Estimates from a network trained on simulations for real and hypothetical materials:

When the Va_O⁰ defect in Ba2Pt(OH)8 (space group #2) (oxygen-rich environment) is calculated with ML-r2SCAN meta-GGA, the energy of formation is 2.10 eV.

When the Va_Cu⁰ defect in Cu2GeSe3 (space group #44) (copper-rich environment) is calculated with ML-r2SCAN+rVV10, the energy of formation is 0.25 eV.

We ran ML-r2SCAN meta-GGA on the Va_Au⁰ defect in CuAu2F6 (space group #15) (gold-rich environment) and found that its energy of formation is 1.74 eV.

We ran ML-r2SCAN meta-GGA on the Va_Sr⁰ defect in SrTa2O6 (space group #60) (strontium-rich environment) and found that its energy of formation is 11.56 eV.

When the Va_Y⁰ defect in Rb4Y4ThZr2Te14 (space group #15) (yttrium-rich environment) is calculated with ML-r2SCAN+rVV10, the energy of formation is 6.56 eV.

When the Va_Te⁰ defect in AsTeSe (space group #12) (tellurium-rich environment) is calculated with ML-r2SCAN+rVV10, the energy of formation is 0.60 eV.

When the Va_U⁰ defect in UHf4Au8 (space group #139) (uranium-rich environment) is calculated with ML-r2SCAN meta-GGA, the energy of formation is 1.87 eV.

When the Va_Y⁰ defect in YNiAlSi (space group #63) (yttrium-rich environment) is calculated with ML-r2SCAN meta-GGA, the energy of formation is 4.37 eV.

We ran ML-r2SCAN meta-GGA on the Va_O⁰ defect in Sr3B4O9 (space group #2) (oxygen-rich environment) and found that its energy of formation is 6.00 eV.

When the Va_La⁰ defect in LaGa (space group #63) (lanthanum-rich environment) is calculated with ML-r2SCAN meta-GGA, the energy of formation is 2.95 eV.

We ran ML-r2SCAN meta-GGA on the Va_Fe⁰ defect in MnFeNi4Rh2 (space group #99) (iron-rich environment) and found that its energy of formation is 2.19 eV.

We ran ML-r2SCAN+D4 on the Va_S⁰ defect in MgAlIrS4 (space group #74) (sulfur-rich environment) and found that its energy of formation is 3.17 eV.

When the Va_Zn⁰ defect in α-BaZn2P2 (zinc-rich environment) is calculated with ML-r2SCAN meta-GGA, the energy of formation is 1.61 eV.

We ran ML-r2SCAN meta-GGA on a neutral Ti vacancy in TiRu7O16 (space group Immm) (Ti-rich) and found that its energy of formation is 9.34 eV.

We ran ML-r2SCAN meta-GGA on a neutral Na vacancy in K2Na3ThGaTe6 (space group P422) (Na-rich) and found that its energy of formation is 2.61 eV.

We ran ML-r2SCAN+rVV10 on the Va_Se⁰ defect in Rb2YUGa3Se4S7 (space group #10) (selenium-rich environment) and found that its energy of formation is 0.96 eV.

When a neutral O vacancy in SrWON2 (space group Pc) (O-rich) is calculated with ML-r2SCAN meta-GGA, the energy of formation is 4.83 eV.

We ran ML-r2SCAN+rVV10 on the Va_Te⁰ defect in RuSb2Te (space group #14) (tellurium-rich environment) and found that its energy of formation is 3.49 eV.

When the Va_Ir⁰ defect in BeZn2NiIr2Pd2 (space group #12) (iridium-rich environment) is calculated with ML-r2SCAN meta-GGA, the energy of formation is 0.76 eV.

We ran ML-r2SCAN meta-GGA on the Va_As⁰ defect in SiAs (space group #225) (arsenic-rich environment) and found that its energy of formation is 1.38 eV.

We ran ML-r2SCAN meta-GGA on a neutral Nb vacancy in TiNb14Pt (space group Cmmm) (Nb-rich) and found that its energy of formation is 2.56 eV.

We ran ML-r2SCAN+U on a neutral Fe vacancy in Fe5O8 (space group C2/m) (Fe-rich) and found that its energy of formation is 5.46 eV.

When a neutral Se vacancy in FeMo4S4Se4 (space group F-43m) (Se-rich) is calculated with ML-r2SCAN meta-GGA, the energy of formation is 3.19 eV.

When the Va_Zn⁰ defect in Mo2ZnGa7 (space group #166) (zinc-rich environment) is calculated with ML-r2SCAN meta-GGA, the energy of formation is 1.08 eV.